SrPtF6 (R-3) by ML-DFT (r2SCAN) → phonon contribution to the Helmholtz free energy (T = 1000 K) -323 meV per atom